Calculated results with some random noise added

m-zirconium dioxide, Al–C defect pair (Al_Zr–C_O) by approximate HSE => binding energy (positive if they attract) (Al_Zr(-1) + C_O(+2) → Al_Zr–C_O(+1)) 2.14 eV
wurtzite aluminum nitride, C–O defect pair (C_N–O_N) by approximate HSE => binding energy (positive if they attract) (Fermi level at mid-gap) 0.38 eV
α-aluminum oxide, Ca–Ga defect pair (Ca_Al–Ga_Al) by approximate HSE => binding energy (positive if they attract) (Ca_Al(+1) + Ga_Al(0) → Ca_Al–Ga_Al(+1)) -0.33 eV
β-Ga2O3 (C2/m), Mg on Ga's site next to N on O's site by approximate HSE => binding energy (positive if they attract) (Mg_Ga(-1) + N_O(-1) → Mg_Ga–N_O(-2)) -0.83 eV